| compound | space group | functional | ħω_p [eV] |
|---|---|---|---|
| Ta12SnGe3Bi4C3 | R-3m | ML-DFT (r2SCAN) | 3.16 |
| Ta3Ti3C5 | Cm | ML-DFT (r2SCAN) | 3.52 |
| Pd6Fe2Se | C2/m | ML-DFT (r2SCAN) | 3.41 |
| ZrSc2N3 | Immm | ML-r2SCAN+rVV10 | 5.65 |